Values estimated by a neural network (not calculations).

ML-r2SCAN+rVV10 run on HGe₂Br₅(111̄) surface (C2/m) finished: valence band maximum below the vacuum level = 6.60 eV
ML-DFT (r2SCAN) run on GaWO4Cl (P4/nmm), (001) surface finished: valence band maximum below the vacuum level = 8.48 eV
ML-r2SCAN+U+rVV10 run on NiV₂O₆ (nickel metavanadate) (P1̄), (001) surface finished: valence band maximum below the vacuum level = 7.80 eV
ML-DFT (r2SCAN) run on Ba₃NiTa₂O₉ (barium nickel tantalate) (P3̄m1), (101̄0) surface finished: valence band maximum below the vacuum level = 5.20 eV
ML-DFT (r2SCAN) run on Pb₂HfO₆(100) surface (Pbcn) finished: valence band maximum below the vacuum level = 7.22 eV
ML-DFT (r2SCAN) run on Zn₂SnGeP₄(100) surface (I4̄) finished: valence band maximum below the vacuum level = 5.26 eV
ML-DFT (r2SCAN) run on Lu7IrO12 (P-1), (110) surface finished: valence band maximum below the vacuum level = 3.96 eV
ML-DFT (r2SCAN) run on PbAsO₂Cl(011) surface (P2₁2₁2₁) finished: valence band maximum below the vacuum level = 6.39 eV
ML-r2SCAN+rVV10 run on Cs₆CdF₈(0001) surface (R3̄) finished: valence band maximum below the vacuum level = 5.27 eV
ML-r2SCAN+rVV10 run on LiSc(CN₂)₂(100) surface (Pbcn) finished: valence band maximum below the vacuum level = 6.01 eV
ML-r2SCAN+rVV10 run on TiOAt₂(010) surface (Imm2) finished: valence band maximum below the vacuum level = 5.43 eV
ML-r2SCAN+rVV10 run on Sr₃ScGaN₄(001) surface (Pnna) finished: valence band maximum below the vacuum level = 2.64 eV
ML-DFT (r2SCAN) run on As₂O₅ (arsenic pentoxide) (Pccn), (001) surface finished: valence band maximum below the vacuum level = 9.23 eV
ML-r2SCAN+rVV10 run on Sr₂BrCl₃(101̄) surface (C2/m) finished: valence band maximum below the vacuum level = 7.21 eV
ML-DFT (r2SCAN) run on Sr2(CN2)F2 (P-3m1), (10-11) surface finished: valence band maximum below the vacuum level = 4.76 eV
ML-DFT (r2SCAN) run on Mg19Tl3Cd7Au3S29 (P2/m), (110) surface finished: valence band maximum below the vacuum level = 5.17 eV
ML-DFT (r2SCAN) run on Ba₆OSe₃S₂(201̄) surface (C2/m) finished: valence band maximum below the vacuum level = 4.25 eV
ML-DFT (r2SCAN) run on CaBi₂O₆(0001) surface (P3̄1m) finished: valence band maximum below the vacuum level = 6.44 eV
ML-DFT (r2SCAN) run on TlPbPO6 (Cc), (010) surface finished: valence band maximum below the vacuum level = 7.54 eV
ML-r2SCAN+rVV10 run on Y₃CuSnS₇(0001) surface (P6₃) finished: valence band maximum below the vacuum level = 5.55 eV
ML-DFT (r2SCAN) run on Rb₃La₄Cu₃C₁₅(111) surface (Fd3̄m) finished: valence band maximum below the vacuum level = 2.70 eV
ML-r2SCAN+U run on La₂NiGeO₆(110) surface (P2₁/c) finished: valence band maximum below the vacuum level = 5.47 eV
ML-DFT (r2SCAN) run on CrTe₂ (chromium ditelluride) (Pa3̄), (100) surface finished: valence band maximum below the vacuum level = 4.91 eV
ML-DFT (r2SCAN) run on BeZnSeS(112̄0) surface (R3m) finished: valence band maximum below the vacuum level = 6.14 eV
ML-DFT (r2SCAN) run on SrMgO₂(101̄0) surface (P3₁21) finished: valence band maximum below the vacuum level = 3.88 eV
ML-r2SCAN+rVV10 run on BeSiN₂ (beryllium silicon nitride) (I4̄2d), (110) surface finished: valence band maximum below the vacuum level = 6.41 eV
ML-r2SCAN+rVV10 run on AlSe (aluminum monoselenide) (P6₃/mmc), (0001) surface finished: valence band maximum below the vacuum level = 5.78 eV
ML-DFT (r2SCAN) run on Cs₂Pb₂Se₃(100) surface (P2₁3) finished: valence band maximum below the vacuum level = 3.99 eV
ML-DFT (r2SCAN) run on RbPrTe₂(101̄4) surface (R3̄m) (remark: 4f levels left out) finished: valence band maximum below the vacuum level = 4.67 eV
ML-DFT (r2SCAN) run on Tl₂Sn₂O₅(100) surface (C2/m) finished: valence band maximum below the vacuum level = 5.26 eV
ML-DFT (r2SCAN) run on Na2NH (Pnma), (010) surface finished: valence band maximum below the vacuum level = 2.63 eV
ML-DFT (r2SCAN) run on NaSbO2F2 (P21/c), (100) surface finished: valence band maximum below the vacuum level = 7.45 eV